# Values estimated by a neural network

We ran ML-r²SCAN+rVV10 on amorphous Ni78P16Hf6 oxide (remark: a learned potential made the glass) and found that its ΔE_f is -2.00 eV/atom. When glassy O66Si34 (density 2.099 g/cm³) is calculated with ML-r²SCAN+rVV10 (remark: a learned potential made the glass), the ΔE_f is -2.73 eV/atom.